1. Rh-Al compound RhAl in No. 221, (210) surface plane: ML-r2SCAN work function 4.5 eV
2. barium zinc selenide (BaZnSe2) in No. 122, nitrogen on the selenium site: ML-HSE06 (remark: further charges may be stable) transition level above valence band (0/-1) 0.5 eV
3. TiPdAg2 in P2/m: ML-r2SCAN phonon-limited resistivity at 300 K 25 μΩ cm
4. C16H15AgIn4O3Se in P-1: ML-r2SCAN+rVV10 electron effective mass 2.3 electron masses
5. GaTe monolayer supported on PtTe2: ML-r2SCAN+rVV10 unrelaxed work of separation 0.2 J/m²
6. vanadium sulfide (VS) in No. 57: ML-HSE06, on the structure from r2SCAN+U electronic permittivity in HSE06 10
7. strontium magnesium sulfide (SrMg5S6) in No. 12, evaluated at temperature T = 300 K: ML-r2SCAN isotopically pure lattice thermal conductivity 2.8 W/(m K)
8. barium iron nitride (Ba3Fe3N5) in No. 2: ML-r2SCAN (remark: without LO-TO splitting) highest zone-center phonon 679 cm⁻¹
9. Ti4GeO10 in No. 88: ML-r2SCAN formation energy -3.0 eV per atom
10. amorphous Al95Si5 oxide: ML-r2SCAN+rVV10 (remark: a learned potential made the glass) density 3.1 g/cm³
11. Ag2MgSiTe4 in I-42m, Ni on Si's site: an ML model of the study of a defect (r2SCAN+rVV10, against HSE06's band edges) (remark: further charges may be stable) defect's formation energy in mid-gap, under the growth that favours it 1.5 eV
12. Ba2OF2 in P42/mcm: ML-r2SCAN static dielectric constant 11
13. Sr-Ni-Au compound SrNiAu11 in No. 12: ML-r2SCAN predicted band gap 0.0 eV
14. monolayer ZrS2 on Ir(111): ML-r2SCAN+rVV10 with HSE06 band edges (remark: this method failed a lab check) electron barrier 0.7 eV
15. Mg2Ge2AsP3 in C2, Mg migration by the interstitial mechanism, charge: 2, path: the easiest: ML-r2SCAN on a learned potential's paths migration barrier 0.5 eV
16. lithium silver chloride (LiAgCl2) in No. 122: ML-r2SCAN formation energy -1.4 eV per atom
17. KCa4(BO3)3 in No. 40, cobalt on the boron site: ML-r2SCAN with HSE06 band edges (remark: further charges may be stable) transition level above valence band (0/-1) 2.9 eV
18. Mg-Au-In compound MgAuIn in No. 189, (10-11) surface plane: ML-r2SCAN surface energy 0.8 J/m²
19. Hf2B2O7 in No. 2: ML-r2SCAN (remark: without LO-TO splitting) highest zone-center phonon 1124 cm⁻¹
20. Hg0.125Mg0.875Se/In0.5625Al0.4375As on InP(001): ML-HSE06 + SOC (remark: this method failed a lab check) hole barrier from the first layer into the second -1.2 eV
21. Sc-Co-Cu compound ScCo2Cu in No. 225, neutral cobalt-site vacancy, under cobalt-rich conditions: ML-r2SCAN formation energy 0.5 eV
22. Pm-3m ThRh3(111) on R-3m Bi2Te2Se(0001): ML-r2SCAN+rVV10 (remark: this method failed a lab check) work of separation 1.7 J/m²
23. amorphous 77.9ZrO2-12.8Al2O3-3.5Y2O3-5.8HfO2 (mol%): ML-r2SCAN with HSE06's shift (remark: a learned potential made the glass; this method failed a lab check) predicted Tauc gap 5.2 eV
24. MgO(100) (Fm-3m) on a ScVO4(101) (I41/amd) substrate: ML-r2SCAN+rVV10 with HSE06 band edges valence offset (film less substrate) 0.9 eV